Estimates, from a fitted model

compound | ML-estimated rigidity [GPa]
Ba0.92Co4Sb7.83Ge4.17, 55
Sr0.01La1.99CuO4, 69
B0.85C0.15, 156
In0.95Ga0.05Sb, 22.3
Mg0.12Ni0.88O [Fm-3m], 93
TbZnRh [P-62m], 31.9
Ni0.97Mn0.03O2H2, 38.4
Dy2SrB2O7, 56
Ga2Fe3Si3O12, 82
Co0.99Ca0.01O2H2, 32.5